Rough figures, taken from calculations and perturbed at random

approximate hybrid DFT (HSE06) run on Si, As–As defect pair (AsSi–AsSi) finished: (2+/+) double donor level above the valence band = 0.41 eV
approximate hybrid DFT (HSE06) run on zircon-type ZrSiO4, Al–Al defect pair (AlSi–AlSi) (remark: Al_Si–Al_Si(+2) can rearrange into a lower defect; the host may rearrange around Al_Si–Al_Si(+2); the host may rearrange around Al_Si–Al_Si(+1)) finished: (2+/+) double donor level above the valence band = 0.06 eV